Properties predicted by machine learning for known or invented materials (not simulated directly)

Crystal  Space group  Case  Method  Remark  Result
SiGe (Ge content 93.75%)/Ge heterojunction on a (001) Si substrate  -  -  ML-HSE06 + spin-orbit coupling  this method failed a lab check  valence-band offset (Si$_{0.0625}$Ge$_{0.9375}$ minus Ge) -0.1 eV
Rb$_2$PuBr$_4$Cl$_2$  Cmc2$_1$  300 K  ML-r²SCAN+U  -  isotopically pure κ$_{ph}$ 0.31 W/(m·K)
Ni2P on CdSe(000-1)  -  -  ML-r2SCAN  -  interface energy E$_{int}$ 0.9 J/m^2
monolayer GaSe on Os(10-10)  -  -  ML-r²SCAN+rVV10 with HSE06 band edges  this method failed a lab check  electron injection barrier 1.0 eV
P$_2$S$_2$O$_9$  Cc  -  ML-r2SCAN  -  static relative permittivity 7
Ca$_3$CoRuO$_6$  C2/c  neutral Ca vacancy, Ca-rich chemical potentials  ML-r²SCAN+U  -  defect formation energy 5.7 eV
(201)-oriented TcN$_2$ surface  Pa-3  -  ML-r2SCAN  -  surface energy σ 1.6 J/m^2
Cs$_2$RbLaBr$_6$  P2$_1$/c  -  ML-r²SCAN+rVV10  -  electron band mass 31 m_e